{"compound": "triclinic Al7In8BiSb14As2S48", "space_group": "No. 1", "system": "P on the S site, at the chemical potential limit most favorable to the defect", "method": "ML-r2SCAN with HSE06 band edges", "remark": "further charges may be stable", "formation energy with Fermi level in mid gap [eV]": 1.2}
{"compound": "InxGa1−xAs (x = 0.125)/ZnSe interface grown on In0.5625Al0.4375P(001)", "method": "ML-HSE06+SOC", "remark": "this method failed a lab check", "electron barrier from the first layer into the second [eV]": 0.3}